Rough figures, taken from calculations and perturbed at random

According to approximate HSE06, Ga on the Hf sublattice paired with Sc substituting for Hf at nearest-neighbour distance in HfZrO4 [Pc] (an ordered alloy) (remark: the host may rearrange around Ga_Hf–Sc_Hf(+1); a lower state of Ga_Hf–Sc_Hf(+1) may be missing; the host may rearrange around Ga_Hf(+1)) has a reaction energy gain for Ga_Hf(+1) + Sc_Hf(0) → Ga_Hf–Sc_Hf(+1) of 0.97 eV.
At the approximate HSE06 level, Li at an interstitial site adjacent to C at a site normally held by Si in α-quartz SiO2 (remark: C_Si–Li_i can rearrange into a lower defect; the host may rearrange around Li_i(-1)) shows a fixed-charge binding energy for C_Si(0) + Li_i(-1) → C_Si–Li_i(-1) of 2.31 eV.